Estimates, from a fitted model

# ML-estimated conduction-band effective mass [m0]; ML-estimated total thermal conductivity [W/(cm K)]; ML-estimated fundamental band gap [eV]
LaRb3P2 (space group P-3m1), 0.352 0.0103 1.3
HfSr4Si3O12, 0.53 0.0193 6.4
ZnEr2Se4, 0.295 0.0202 1.9
Cd1.45Ga0.22In0.88Sn0.45O4, 0.205 0.0377 2.9
Mo0.3W0.7S2, 0.67 0.81 2.0
Fe0.7Ge0.3O, 2.18 0.0293 1.4
KCdSb, 0.093 0.0164 0.33
SbTeBr, 0.266 0.0104 1.4